{"formula": "LiSnCo", "sg": "R3̄m, No. 166", "xc": "ML-DFT (r2SCAN)", "K_0 [GPa]": 63}
{"formula": "CsUTeO6", "sg": "Imma", "case": "Cs on Te's site", "xc": "ML-r2SCAN with HSE06 band edges", "remark": "further charges may be stable", "donor level (+/0) above E_v [eV]": 0.9}
{"formula": "Ga(010) on CaF2(111) (fluorite structure)", "xc": "ML-r2SCAN+rVV10 with HSE06 band edges", "n-type Schottky barrier height [eV]": 3.9}
{"formula": "gallium arsenide (111)B (F4̄3m) grown on lead (111) (Fm3̄m)", "xc": "ML-r2SCAN+rVV10", "remark": "this method failed a lab check", "ideal work of separation (W_sep) [J/m²]": 1.0}
{"formula": "Tc in the Al matrix (T = 900 K)", "xc": "ML-DFT (r2SCAN)", "grain boundary segregation free energy [eV]": -0.3}
{"formula": "hafnium monosilicide in contact with gallium phosphide (110)", "xc": "ML-DFT (r2SCAN)", "interface energy per unit area [J/m²]": 0.7}
{"formula": "Co in the Pd matrix (T = 600 K)", "xc": "ML-DFT (r2SCAN)", "grain boundary segregation free energy [eV]": -0.2}
{"formula": "MgH2", "sg": "Pbcn", "xc": "ML-DFT (r2SCAN)", "estimated E_gap [eV]": 4.3}
{"formula": "interface of β-AlInₓGa₁₋ₓO₃ (x = 0.5) with β-AlInₓGa₁₋ₓO₃ (x = 0.25), (010) orientation, at the in-plane lattice constant of β-Al₀.₇₅In₀.₂₅GaO₃", "xc": "an ML model of a dielectric-dependent hybrid+SOC", "remark": "this method failed a lab check", "valence band step from β-AlIn₀.₂₅Ga₀.₇₅O₃ to β-AlIn₀.₅Ga₀.₅O₃ [eV]": 0.0}
{"formula": "amorphous Si47Zr46Cr7 oxide", "xc": "ML-r2SCAN with HSE06's shift", "remark": "a learned potential made the glass; this method failed a lab check", "estimated Tauc bandgap E_g [eV]": 5.0}
{"formula": "double perovskite Cs₂LiLuCl₆", "xc": "ML-r2SCAN+rVV10", "estimated E_gap [eV]": 5.8}
{"formula": "(211) MgAl₂GeSb₄ surface", "sg": "I4̄2m, No. 121", "xc": "ML-r2SCAN+rVV10", "surface formation energy [J/m²]": 0.7}